| compound | functional | remark | CBO (β-Al1.25In0.5Ga0.25O3 − β-In0.25Ga1.75O3) [eV] |
|---|---|---|---|
| β-Ga1.75In0.25O3/β-Al1.25In0.5Ga0.25O3 interface, (001) orientation, at the in-plane lattice constant of β-Al1.5In0.25Ga0.25O3 | an ML model of a dielectric-dependent hybrid + spin-orbit coupling | this method failed a lab check | 0.60 |